Output of a DFT surrogate for real and hypothetical materials (not simulated directly):

When the junction between β-(Al$_{0.625}$Ga$_{0.375}$)$_2$O$_3$ and β-(Al$_{0.25}$Ga$_{0.75}$)$_2$O$_3$ (substrate: β-Ga$_2$O$_3$($\bar{2}$01)) is calculated with an ML model of a dielectric-dependent hybrid with spin–orbit coupling (remark: this method failed a lab check), the CBM of β-Al$_{0.5}$Ga$_{1.5}$O$_3$ relative to β-Al$_{1.25}$Ga$_{0.75}$O$_3$ is -0.70 eV.
We ran an ML model of a dielectric-dependent hybrid with spin–orbit coupling on SrSnO3/CaSnO3 on BaZr0.75Sn0.25O3(001) (remark: this method failed a lab check) and found that its CBM of CaSnO$_3$ relative to SrSnO$_3$ is 0.14 eV.
We ran an ML model of a dielectric-dependent hybrid with spin–orbit coupling on β-Al1.25Ga0.75O3/β-Al1.5Ga0.5O3 on β-Ga2O3(010) (remark: this method failed a lab check) and found that its CBM of β-Al$_{1.5}$Ga$_{0.5}$O$_3$ relative to β-Al$_{1.25}$Ga$_{0.75}$O$_3$ is 0.18 eV.
When the junction between SrSnO$_3$ and CaHfO$_3$ (substrate: KTa$_{0.25}$Nb$_{0.75}$O$_3$(001)) is calculated with an ML model of a dielectric-dependent hybrid with spin–orbit coupling (remark: this method failed a lab check), the CBM of CaHfO$_3$ relative to SrSnO$_3$ is 2.52 eV.
When La0.5Y0.5Al0.5Sc0.5O3/CaHfO3 on Sr0.5Ca0.5HfO3(001) is calculated with an ML model of a dielectric-dependent hybrid with spin–orbit coupling (remark: this method failed a lab check), the CBM of CaHfO$_3$ relative to La$_{0.5}$Y$_{0.5}$Al$_{0.5}$Sc$_{0.5}$O$_3$ is -0.19 eV.
When the junction between AgNbO$_3$ and Ba$_{0.5}$Pb$_{0.5}$TiO$_3$ (substrate: KTaO$_3$(001)) is calculated with an ML model of a dielectric-dependent hybrid with spin–orbit coupling (remark: this method failed a lab check), the CBM of Ba$_{0.5}$Pb$_{0.5}$TiO$_3$ relative to AgNbO$_3$ is 0.39 eV.
When the junction between SrTiO$_3$ and SrZr$_{0.25}$Ti$_{0.75}$O$_3$ (substrate: PbZr$_{0.25}$Ti$_{0.75}$O$_3$(001)) is calculated with an ML model of a dielectric-dependent hybrid with spin–orbit coupling (remark: this method failed a lab check), the CBM of SrZr$_{0.25}$Ti$_{0.75}$O$_3$ relative to SrTiO$_3$ is -0.03 eV.
When the junction between β-Ga$_2$O$_3$ and β-(Al$_{0.125}$Ga$_{0.875}$)$_2$O$_3$ (substrate: β-Al$_{0.5}$In$_{0.25}$Ga$_{1.25}$O$_3$($\bar{2}$01)) is calculated with an ML model of a dielectric-dependent hybrid with spin–orbit coupling (remark: this method failed a lab check), the CBM of β-Al$_{0.25}$Ga$_{1.75}$O$_3$ relative to β-Ga$_2$O$_3$ is 0.17 eV.
We ran an ML model of a dielectric-dependent hybrid with spin–orbit coupling on the junction between β-(Al$_{0.375}$Ga$_{0.625}$)$_2$O$_3$ and β-Al$_{1.25}$In$_{0.25}$Ga$_{0.5}$O$_3$ (substrate: β-Al$_{0.5}$Ga$_{1.5}$O$_3$(010)) (remark: this method failed a lab check) and found that its CBM of β-Al$_{1.25}$In$_{0.25}$Ga$_{0.5}$O$_3$ relative to β-Al$_{0.75}$Ga$_{1.25}$O$_3$ is -0.07 eV.
We ran an ML model of a dielectric-dependent hybrid with spin–orbit coupling on β-Ga2O3/β-Al1.25In0.5Ga0.25O3 on β-Al0.5Ga1.5O3(001) (remark: this method failed a lab check) and found that its CBM of β-Al$_{1.25}$In$_{0.5}$Ga$_{0.25}$O$_3$ relative to β-Ga$_2$O$_3$ is 0.40 eV.
We ran an ML model of a dielectric-dependent hybrid with spin–orbit coupling on the junction between LaAl$_{0.5}$Y$_{0.5}$O$_3$ and Ba$_{0.5}$Sr$_{0.5}$Sn$_{0.5}$Ti$_{0.5}$O$_3$ (substrate: LaScO$_3$(001)) (remark: this method failed a lab check) and found that its CBM of Ba$_{0.5}$Sr$_{0.5}$Sn$_{0.5}$Ti$_{0.5}$O$_3$ relative to LaAl$_{0.5}$Y$_{0.5}$O$_3$ is -1.88 eV.
We ran an ML model of a dielectric-dependent hybrid with spin–orbit coupling on β-Al0.75In0.25GaO3/β-Al1.5In0.25Ga0.25O3 on β-Al1.25Ga0.75O3(001) (remark: this method failed a lab check) and found that its CBM of β-Al$_{1.5}$In$_{0.25}$Ga$_{0.25}$O$_3$ relative to β-Al$_{0.75}$In$_{0.25}$GaO$_3$ is 0.48 eV.
When the junction between BiSc$_{0.5}$In$_{0.5}$O$_3$ and SrSn$_{0.5}$Ti$_{0.5}$O$_3$ (substrate: KTaO$_3$(001)) is calculated with an ML model of a dielectric-dependent hybrid with spin–orbit coupling (remark: this method failed a lab check), the CBM of SrSn$_{0.5}$Ti$_{0.5}$O$_3$ relative to BiSc$_{0.5}$In$_{0.5}$O$_3$ is 0.49 eV.
When LaAl0.25Sc0.75O3/SrHf0.5Ti0.5O3 on Ba0.5Sr0.5TiO3(001) is calculated with an ML model of a dielectric-dependent hybrid with spin–orbit coupling (remark: this method failed a lab check), the CBM of SrHf$_{0.5}$Ti$_{0.5}$O$_3$ relative to LaAl$_{0.25}$Sc$_{0.75}$O$_3$ is -1.82 eV.
We ran an ML model of a dielectric-dependent hybrid with spin–orbit coupling on the junction between Ba$_{0.5}$Pb$_{0.5}$TiO$_3$ and La$_{0.5}$Bi$_{0.5}$ScO$_3$ (substrate: Ba$_{0.5}$Sr$_{0.5}$Zr$_{0.75}$Ti$_{0.25}$O$_3$(001)) (remark: this method failed a lab check) and found that its CBM of La$_{0.5}$Bi$_{0.5}$ScO$_3$ relative to Ba$_{0.5}$Pb$_{0.5}$TiO$_3$ is 1.26 eV.
We ran an ML model of a dielectric-dependent hybrid with spin–orbit coupling on the junction between KTa$_{0.5}$Sb$_{0.5}$O$_3$ and LaGa$_{0.5}$Sc$_{0.5}$O$_3$ (substrate: SrTiO$_3$(001)) (remark: this method failed a lab check) and found that its CBM of LaGa$_{0.5}$Sc$_{0.5}$O$_3$ relative to KTa$_{0.5}$Sb$_{0.5}$O$_3$ is 1.79 eV.